Machine-learning estimates, not calculations

At the ML-estimated HSE06 level, the complex formed by a substitutional sodium impurity at the zirconium site and a vanadium interstitial in m-zirconium(IV) oxide (remark: shallow levels aren't counted) shows a (0/-) acceptor level above the valence band of 3.14 eV. According to surrogate DFT (r2SCAN), Si-vacancy-assisted migration of Si-site vanadium in 4H-silicon carbide (charge state +2) has a migration barrier of 5.34 eV. According to surrogate HSE06, the +3 state of the interstitial In atom in ZnTe in F-43m (zinc-blende) has an energy barrier for diffusion (excluding formation) of 1.2 eV. At the ML-HSE06 level, the Sn_Hf-Sr_Hf pair in ferroelectric orthorhombic HfO2 shows a reaction energy gain for Sn_Hf(0) + Sr_Hf(0) → Sn_Hf–Sr_Hf(0) of 0.42 eV. According to ML-estimated HSE06, the Sn_La-Sn_La pair in hexagonal La2O3 in P-3m1 has a fixed-charge binding energy (q = -2) of 0.16 eV. According to ML-estimated HSE06, the gallium vacancy paired with an oxygen interstitial in β-Ga2O3 (remark: shallow levels aren't counted) has an energy of the +2/+1 transition above the valence band top of 1.04 eV. At the ML-predicted HSE06 level, a nearest-neighbor pair of a F atom occupying a N site and B on the N site in hexagonal BN shows a reaction energy gain for B_N(0) + F_N(+2) → B_N–F_N(+2) of 0.56 eV. At the ML-predicted HSE06 level, the Zr_Ga substitutional defect in the first coordination shell of Zn occupying one Ga site in zinc-blende GaAs shows a neutral binding energy of 1.67 eV. At the ML-predicted HSE06 level, substitutional Sc on the Sr site adjacent to an interstitial N atom in tetragonal SrTiO3 (remark: shallow levels aren't counted) shows a location of ε(+3/+2) above the valence band edge of 1.44 eV. At the surrogate HSE06 level, a complex of As occupying one O site and Ga on the In sublattice at nearest-neighbour separation in bixbyite In2O3 (remark: shallow levels aren't counted) shows a position of the +3/+1 level above the VBM of 1.75 eV. At the surrogate r2SCAN level, interstitially diffusing Nb in the 0 charge state in wurtzite GaN shows a migration barrier of 1.69 eV. At the surrogate r2SCAN level, interstitial Pd atoms in the 0 charge state in GaSb (zinc-blende) shows a migration energy of 0.33 eV. At the ML-estimated HSE06 level, an interstitial P atom directly beside a single Cl atom replacing P in 3C-GaP shows a reaction energy gain for Cl_P(0) + P_i(-1) → Cl_P–P_i(-1) of 1.34 eV. According to ML-estimated HSE06, O on P's site next to interstitial vanadium (V, which isn't a vacancy) in zinc-blende InP in F-43m has a pair binding energy (EF at the CBM, > 0 is attractive) of 1.04 eV. At the ML-HSE06 level, the interstitial C atom in charge state +2 in rutile SnO2 shows a migration barrier of 1.39 eV. According to estimated HSE06, one Cd atom in place of a host Zn atom with one W atom in place of a host In atom as its nearest neighbour in InGaZnO4 in P2/m (an ordered alloy) has a binding energy (positive if they attract) (Cd_Zn(0) + W_In(+3) → Cd_Zn–W_In(+3)) of 0.1 eV. According to ML-estimated HSE06, a single In atom replacing Si and one Be atom in place of a host Si atom on neighbouring sites in hafnon, HfSiO4 has a pair binding energy for a Fermi level at mid-gap of -0.6 eV. According to ML-estimated HSE06, As substituting for Hf next to a C atom at an interstitial site in Hf0.5Zr0.5O2 in hafnia's polar orthorhombic form, with Hf and Zr in alternate (001) planes has a binding energy evaluated at the host's own trapped hole's level of 0.47 eV. According to ML-estimated HSE06, phosphorus in place of one oxygen atom next to the silicon vacancy in α-quartz SiO2 in P3221 (remark: shallow levels aren't counted) has a transition level above valence band (-1/-3) of 5.97 eV. At the surrogate HSE06 level, the As_N-Mn_i pair in wurtzite AlN shows a defect-pair binding energy for As_N(0) + Mn_i(-1) → As_N–Mn_i(-1) of 0.49 eV. At the ML-HSE06 level, a nearest-neighbor pair of Ti replacing a Si atom and a N atom occupying an O site in Si2N2O in Cmc21 (remark: shallow levels aren't counted) shows a -2/-3 level relative to the VBM of 6.33 eV. At the ML-predicted HSE06 level, S at a site normally held by O in the first coordination shell of Mg substituting for Cu in cuprite Cu2O shows a Fermi-level-dependent binding energy at the conduction band's bottom of 0.07 eV. At the ML-predicted HSE06 level, Sc substituting for Al beside a Nb atom occupying an Al site in θ-Al2O3 (remark: shallow levels aren't counted) shows a +1/0 charge-state transition energy above the VBM of 4.24 eV. According to surrogate HSE06, Se on the S sublattice with one Ge atom in place of a host Mo atom as its nearest neighbour in 2H-MoS2 in P63/mmc has a neutral binding energy of -0.05 eV. At the ML-estimated r2SCAN level, Ge(Cd) diffusing via V(Cd), q = 0 in CdTe in F-43m (zinc-blende) shows an activation energy for migration of 1.73 eV. At the ML-predicted HSE06 level, Li on Sc's site next to Mg on Sc's site in cubic Sc2O3 in Ia-3 shows a binding energy (positive if they attract) (Li_Sc(-2) + Mg_Sc(-1) → Li_Sc–Mg_Sc(-3)) of -0.41 eV. At the surrogate HSE06 level, a nearest-neighbor pair of interstitial iron and palladium at a silicon site in silicon (remark: shallow levels aren't counted) shows a ε(+1/0) referenced to the valence band edge of 0.46 eV. At the ML-estimated r2SCAN level, the +1 state of interstitial Cr atoms in zinc-blende ZnSe shows an energy barrier for diffusion (excluding formation) of 0.55 eV. At the estimated HSE06 level, Y substituting Mg and migrating via a Mg vacancy [-1] in rock-salt MgO shows a rate-limiting migration barrier of 2.92 eV. At the ML-r2SCAN level, vacancy-assisted P on Ir sites (with V_Ir) in Ir in Fm-3m (fcc) shows a migration barrier of 1.65 eV. At the ML-estimated HSE06 level, an O_i interstitial beside Y replacing a Si atom in beta-Si3N4 shows a binding energy, neutral complex from neutral partners of 1.24 eV. According to surrogate HSE06, interstitial manganese beside an extra, interstitial lithium atom in cubic Y2O3 in Ia-3 has a neutral-state association energy of 0.83 eV.